| Crystal | Symmetry | Theory | Result |
|---|---|---|---|
| WIr2Al8 | Immm | ML-r²SCAN | resistivity times mean free path along best axis 18 ×10⁻¹⁶ Ω m² |
| Hf2Ti4Ga2N | I4/mmm | ML-r²SCAN | transverse sound speed 2.8 km/s |